Estimated by a model fitted to DFT

{"compound": "Im-3m K(110) on I4/mcm Ba3SiO5(112)", "method": "surrogate r²SCAN+rVV10", "remark": "this method failed a lab check: work of separation", "work of separation [J/m²]": 0.5}